formula & symmetry & functional & remark & predicted electronic band gap [eV] \\
\hline
rhombohedral CaCr3P5O18 & R32, No. 155 & ML-HSE06 hybrid DFT & - & 1.88 \\
monoclinic As2O5 & Cm, No. 8 & ML-HSE06 hybrid DFT & - & 3.65 \\
tetragonal In5Ga2AlSb8 & I-4m2, No. 119 & ML-HSE06 hybrid DFT & - & 0.59 \\
AgAsO3 & C2/c & an ML model of an optimally tuned hybrid with spin-orbit coupling & - & 3.47 \\
hexagonal Si3Se4 & P6_3/m, No. 176 & ML-HSE06 hybrid DFT & - & 2.12 \\
monoclinic RbNaHgSnTe4 & C2, No. 5 & ML-G0W0 with spin-orbit coupling & - & 1.67 \\
trigonal Y9Ni3H16S15O5 & P-3m1, No. 164 & ML-HSE06 hybrid DFT & - & 0.61 \\
monoclinic SrBiAlSe4 & P2_1/m, No. 11 & ML-HSE06 hybrid DFT & - & 1.96 \\
rhombohedral Cu3Au3Tc2Se8 & R3m, No. 160 & ML-HSE06 hybrid DFT & - & 1.26 \\
C14H20BN & P21/m & ML-DD-r2SCANH & - & 6.21 \\
orthorhombic BaNbO2As & Pmc2_1, No. 26 & ML-DD-r2SCANH with spin-orbit coupling & - & 0.97 \\
KNbCl6 & F-43m & ML-HSE06 hybrid DFT & - & 3.20 \\
In2Si2S7 & Fd-3m & ML-HSE06 hybrid DFT & - & 1.59 \\
monoclinic SmY3(BO3)4 & C2/c, No. 15 & ML-HSE06 hybrid DFT & 4f levels left out & 6.76 \\
FeGeBi2Te5 & P-3m1 & ML-HSE06 hybrid DFT & - & 0.58 \\
Bi2Se2Te & Pnma & ML-G0W0 with spin-orbit coupling & - & 0.89 \\